ML-r²SCAN gives cubic IrPdCuIn in No. 216 an interband ε2 (1.25 eV) of 28.
ML-r2SCAN+rVV10 gives La4Cu3Ga8 in P-4m2 an interband ε2 (1.25 eV) of 31.
ML-r²SCAN predicts that hexagonal Mn<sub>6</sub>FeGe<sub>2</sub> in No. 189 has an interband ε2 (1.25 eV) of 28.
ML-r²SCAN gives Sc2BaO2 in I4/mmm an interband ε2 (1.25 eV) of 9.